Task: estimate the ML-r2SCAN result for Ta2Zn4InGe3 (space group P-4m2).
Answer: g(EF) 0.282 per eV per atom